Approximate values from a learned model for materials that may not exist (not first-principles results).

Formula	Space group	Case	Theory	Effective mass of electrons [mₑ]
As₂BaO₈Si	R-3m, rhombohedral	-	ML-DFT-r2SCAN	0.48
Ho₃In₄O₁₆Y	R3, rhombohedral	-	ML-r²SCAN+U	0.97
CsHgO₄P	P2, monoclinic	-	ML-DFT-r2SCAN	0.71
Mg₅O₉Zn₄	Cmc2₁, orthorhombic	-	ML-DFT-r2SCAN	0.33
HRa₂Sb	R-3m, rhombohedral	-	ML-r²SCAN+rVV10	0.39
AgB₆Cs₂H₂₄Lu	Fm-3, cubic	-	ML-DFT-r2SCAN	1.16
SnTa2O7	P21/c	-	ML-DFT-r2SCAN	1.04
ordered Mg₀.₅Cd₀.₅Te	P-4m2, tetragonal	-	ML-r²SCAN, over all directions	0.161
BaCl₆Cs₄	R-3c, rhombohedral	-	ML-r²SCAN+rVV10	0.48
Pr₂O₂S (praseodymium oxysulfide)	P-3m1, trigonal	-	ML-DFT-r2SCAN	0.69
Ba₃Cl₂₅Na₃Sc₆Te	P-31c, trigonal	-	ML-r²SCAN+rVV10	15.7
Cd₂Hf₉Hg₂Mg₂O₂₄	P4₁22, tetragonal	-	ML-r²SCAN+rVV10	0.52
Ca₂O₆TaY	Pc, monoclinic	carriers: electrons	ML-HSE06 with spin-orbit coupling where it matters, over all directions	1.66
Al₉PoSeTe₁₆	P-1, triclinic	-	ML-HSE06 with spin-orbit coupling where it matters	1.46
ordered BaTe₀.₂₅Se₀.₇₅	I4/mmm, tetragonal	-	ML-r²SCAN+rVV10	0.41
ordered Mg₀.₂₅Cd₀.₂₅Zn₀.₅S	Pc, monoclinic	-	ML-DFT-r2SCAN	0.222
Ca₄CdO₁₀Sb₂	P2, monoclinic	-	ML-DFT-r2SCAN	0.44
Cl₁₀NRb₃Ta₂	I4/mmm, tetragonal	-	ML-r²SCAN+rVV10	1.94
AsCdRb	P2₁3, cubic	-	ML-DFT-r2SCAN	0.109
NbO₆SbSr	P-31c, trigonal	-	ML-DFT-r2SCAN	0.98
Ge6H3KBr2O4	Cc	-	ML-r²SCAN+rVV10	1.23
NaZnAsSe3	P21/m	-	ML-r²SCAN+rVV10	0.29
O₅SSi	Pnma, orthorhombic	-	ML-HSE06 with spin-orbit coupling where it matters, over all directions	0.55
Na2HfSeO6	Pnn2	-	ML-r²SCAN, without spin-orbit coupling, over all directions	0.59
CaNa₂O₁₂V₄	P4/nbm, tetragonal	-	ML-DFT-r2SCAN	9.5
CrNi₃O₁₂S₂	P-1, triclinic	-	ML-r²SCAN+rVV10	14.8
Ga₂I₄Sr	C2/m, monoclinic	-	ML-r²SCAN+rVV10	0.52
BH₈NO	Fmm2, orthorhombic	-	ML-r²SCAN+rVV10	0.84
Hg3CuSnO6	C2/c	-	ML-DFT-r2SCAN	0.82
CoP3O9	P212121	-	ML-DFT-r2SCAN	22.5
F₉N₂Rb₃	P321, trigonal	-	ML-r²SCAN+rVV10	3.8
CsK3Na2Bi2	P3m1	-	ML-r²SCAN+rVV10	0.115